Estimates, from a fitted model

Columns: ML-estimated formation enthalpy [eV/atom]; ML-estimated bulk modulus [GPa]
RhBr3 (rhodium(III) bromide) | -0.59, 23.5
Mo0.75W0.25C1.007 | -0.23, 370
KReF8 | -2.33, 17.7
Sr3Ag | -0.14, 17.1
AlGeSe | -0.68, 35.3
YAs3O9 | -2.01, 69
Eu3Cr6C9N20 | -0.43, 83
ScTe2 | -1.12, 47.1
Al2Zn17 | -0.07, 77
Co3Sn4 | -0.10, 122
Sr0.96Ca0.04AlGe | -0.55, 48.8
Y3P2Pd2Pt2 | -1.24, 131
HfTiCuO5 | -2.84, 144
Yb2Pd2O7 | -1.94, 202
P42/n CeBr4O12 | -0.53, 28.1
K3HgF5 | -2.50, 33.3
Ga7Se6 | -0.84, 32.7
BaSc3H10N3Cl10 | -1.50, 17.0
Ce2Er3Cu2Sb7 | -0.91, 71
Br2F9Rb | -1.31, 12.3
Ca3O9TiZr2 | -3.57, 153
Ba2C | -0.02, 19.8
Pd13Pt41 | -0.01, 263
Zr3Cl | -0.88, 99